{"compound": "Mg2SiO5", "space_group": "Imm2", "method": "ML-DFT-r2SCAN", "cohesive energy [eV atom⁻¹]": 5.3}
{"compound": "Mn15Cr3CoNi5", "space_group": "Pm-3", "method": "ML-DFT-r2SCAN", "volume-normalized absorption cross section of a small nanosphere in water (400–700 nm) [μm²/μm³]": 11}
{"compound": "Sr2Sc4As3O2", "space_group": "I4/mmm", "method": "ML-DFT-r2SCAN", "single-crystal elastic constant C44 [GPa]": 43}
{"compound": "La3Ca3Ge2SbO14", "space_group": "P321", "method": "ML-DFT-r2SCAN", "estimated band gap including spin-orbit coupling [eV]": 4.4}